Rough figures, taken from calculations and perturbed at random.

Going by approximate DFT-r2SCAN, the upper-bound migration barrier for 3D percolation for migration of the cobalt interstitial in rutile TiO$_2$ (P4$_2$/mnm, #136, q = +3) (remark: 1 of the search's elastic bands or relaxations gave no result, which could hide a lower path; The test that the top is a first-order saddle didn't settle; At the highest saddle the closed shell isn't the lowest electronic state; If the spin changes on the way, to 2 unpaired electrons, the barrier in r2SCAN could be as low as 1.09 eV; If the spin changes on the way, to 2 unpaired electrons, the barrier in HSE06 could be as low as 0.88 eV; If the spin changes on the way, to 4 unpaired electrons, the barrier in r2SCAN in the smaller cell could be as low as 1.37 eV) should be 2.85 eV.
This section concerns migration of the P$_{Si}$–V$_{Si}$ pair in C54 TiSi$_2$ (Fddd, #70), whose upper-bound migration barrier for 3D percolation in approximate DFT-r2SCAN is about 1.5 eV.
The approximate DFT-r2SCAN data give the upper-bound migration barrier for 3D percolation for migration of the F$_{O}$–V$_{O}$ pair in hexagonal La$_2$O$_3$ (P$\bar{3}$m1, #164, q = +1) (remark: At the highest saddle the closed shell isn't the lowest electronic state; In r2SCAN a state with 2 unpaired electrons is lower at the lowest form or the saddle, and no path was calculated in it) as about 2.47 eV.
For a system consisting of migration of the cobalt interstitial in rhombohedral YOF (R$\bar{3}$m, #166, q = +1, unpaired electrons: 2) (remark: In r2SCAN the search met a form with two or more host atoms on other elements' sites, 1.6 eV under the path's top), the approximate DFT-r2SCAN upper-bound migration barrier for 3D percolation is 3.18 eV.
Our approximate DFT-r2SCAN estimate of the E$_m$ in the (1 0 0) plane (upper bound) for N migration by the vacancy mechanism in HfO2 (P21/c, monoclinic, on O's site, paired with a vacancy of O, charge -1) is about 3.66 eV.
Based on approximate DFT-r2SCAN, the upper-bound migration barrier for 3D percolation for migration of the gold interstitial in hexagonal La$_2$O$_3$ (P$\bar{3}$m1, #164, q = +1) is estimated at 1.15 eV.
Approximate DFT-r2SCAN E$_m$ in the (2 0 $\bar{1}$) plane (upper bound) for migration of the fluorine interstitial in β-Ga$_2$O$_3$ (C2/m, #12, q = +1) (remark: The lowest form's or the saddle's largest moves, in the smaller cell and then in HSE06, add up to over 0.8 Å, so HSE06's value is less sure; At the highest saddle the closed shell isn't the lowest electronic state): about 2.94 eV.
The approximate DFT-r2SCAN value of the upper-bound migration barrier for 3D percolation for migration of the tantalum interstitial in wurtzite GaN (P6$_3$mc, #186, q = +2, unpaired electrons: 1) is about 1.5 eV.
Q: What is the approximate DFT-r2SCAN upper-bound migration barrier for 3D percolation for migration of the zinc interstitial in zircon-type HfSiO$_4$ (I4$_1$/amd, #141, q = 0)? A: 1.42 eV.
Checked the approximate DFT-r2SCAN E$_m$ in the (1 0 0) plane (upper bound) for C migration by the vacancy mechanism in Si2N2O (Cmc21, orthorhombic, on N's site, paired with a vacancy of N, charge 0) and got about 6.08 eV.
[approximate DFT-r2SCAN] The upper-bound migration barrier for 3D percolation for migration of the germanium interstitial in wurtzite GaN (P6$_3$mc, #186, q = +2) is about 0.94 eV.
Question: For migration of the Re$_{Ta}$–V$_{Ta}$ pair in WC-type TaN (P$\bar{6}$m2, #187), what is the upper-bound migration barrier for 3D percolation in approximate DFT-r2SCAN? Answer: about 4.01 eV.
Approximate DFT-r2SCAN predicts the E$_m$ in the (1 0 $\bar{1}$) plane (upper bound) for La migration by the interstitial mechanism in InGaZnO4 (P2/m, ordered crystalline, charge +3) (remark: In r2SCAN another form that isn't compact lies up to 0.5 eV below the one that the barrier counts from) to be about 2.70 eV.
The E$_m$ in the (0 1 0) plane (upper bound) that approximate DFT-r2SCAN assigns to migration of the lithium interstitial in ordered ferroelectric HfZrO$_4$ (Pc, #7, q = +1) is about 1.37 eV.
